CaPdSi3 in I4mm, #107, silicon hopping between interstitial positions, path: the easiest by ML-r2SCAN on a learned potential's paths → barrier height for migration 0.2 eV
Pd3As2O8 in P-3m1, Pd migration by the vacancy mechanism, charge: 2, path: the easiest by ML-HSE06 on a learned potential's paths → barrier height for migration 1.5 eV